Throughout this document, values are a machine-learned model's estimates of what the named functional would produce, not calculations or measurements. Some random noise has been added.

Note on the V_In–Cu_In complex in zinc-blende indium phosphide: binding energy Eb (neutral pair from neutral constituents, > 0 is attractive) with ML-predicted HSE06 is 0.37 eV.
Note on a complex of Te at the As position and a Cr interstitial in cubic boron arsenide (F4̄3m, #216): pair binding energy (positive means attraction) for neutral pair from neutral constituents with ML-predicted HSE06 is 0.1 eV.
For the interface between Ir(111) and PtCoO2(11-20) containing 6.9e14 C atoms per square centimetre (remark: not checked against measurements), the ML-predicted r2SCAN separation energy per unit area (after relaxation, impurity kept on the side that minimizes the energy) is 1.8 J m⁻².
Here the complex binding energy (neutral defects, positive if bound) for vanadium on Zn's site next to interstitial Zr in ZnTe (F-43m) is given by ML-predicted HSE06 as about 1.6 eV.
We consider an extra Ni atom between lattice sites at the buried interface of Ni3Si-covered Ge(110) (remark: an idealized interface), for which the ML-predicted r2SCAN segregation energy is -1.6 eV.
For a monovacancy with two Si substituted in its first shell in Ge (germanium) with an interstitial Cu atom attached, we find the ML-predicted HSE06 sequential binding energy (energy with which the preformed neutral cluster holds one further neutral interstitial) to be 3.8 eV.
Entry for the complex formed when interstitial vanadium joins a vacancy with four Mg on neighbouring lattice sites in germanium (remark: all defects neutral): ML-predicted HSE06 incremental interstitial binding energy = about 2.6 eV.
For a system consisting of an extra Ag atom between lattice sites at the SiGe(110) face beneath a layer of IrSi (remark: an idealized interface), the ML-predicted r2SCAN segregation energy (negative when the best interface site is more stable than a site inside the semiconductor) is -2.2 eV.
For a layer of Sn(100) on a substrate of PtSi(111) with a sheet density of 5.3e14 S atoms per cm² sandwiched between them (remark: not checked against measurements), we find the ML-predicted r2SCAN work of separation to be 1.0 J m⁻².
With exchange and correlation described by ML-predicted r2SCAN, the dopant segregation energy (best interface site relative to the semiconductor interior, negative if the interface is preferred) for an interface between ZrGa and Si(110) containing a single vanadium interstitial (remark: an idealized interface) is -2.02 eV.
For a system consisting of a complex of substitutional vanadium and an interstitial Cu atom in Si, the ML-predicted HSE06 pairing energy (neutral pair from neutral constituents, positive means attraction) is 1.0 eV.
Density functional theory with ML-predicted HSE06 puts the binding energy (positive if they attract) (between neutral defects) for platinum at an interstitial site neighboring substitutional manganese in silicon-I at 3.37 eV.
For the complex formed by an interstitial Sc atom and substitutional Sb on the Y site in cubic yttria (Ia-3), we find the ML-predicted HSE06 binding energy E_b for neutral pair from neutral constituents (energy released on pairing) to be about 2.91 eV.
If you need the interfacial segregation energy for the O interstitial at the interface between ScRh3 (relaxed from COD 2310176) and Si(110) (remark: an idealized interface), ML-predicted r2SCAN gives -0.66 eV.
The binding energy (positive if they attract) (between neutral defects) obtained with ML-predicted HSE06 for Y_Ge–Feᵢ in Ge is 1.60 eV.
The short answer is that the ML-predicted HSE06 binding energy (positive if they attract) (between neutral defects) for a pair made of substitutional Ru on the Sn site and C in an interstitial position in rutile tin dioxide is about 2.36 eV.
The ML-predicted r2SCAN value of the dopant segregation energy (best interface site relative to the semiconductor interior, negative if the interface is preferred) for Te on the Si sublattice where Zr2Si (relaxed from COD 2310931) meets SiGe(110) (remark: an idealized interface) is -2.1 eV.
